Machine-learning estimates (not simulated directly).

We ran ML-r²SCAN+rVV10 on Ga(010) on TaN-ended Ta2N(11−21) (ε-Fe2N structure) (remark: this method failed a lab check) and found that its interface separation energy is 2.77 J m⁻².
When the Sb (0001)–ThO2 (111) (fluorite structure) interface is calculated with ML-r²SCAN+rVV10 (remark: this method failed a lab check), the interface separation energy is 0.34 J m⁻².
When the Cu (111)–TiSi (001) (FeB structure) interface is calculated with ML-r²SCAN+rVV10 (remark: this method failed a lab check), the interface separation energy is 3.00 J m⁻².
We ran ML-r²SCAN+rVV10 on the NiAl (110)–RhSi (110) (FeSi structure) interface (remark: this method failed a lab check) and found that its interface separation energy is 2.85 J m⁻².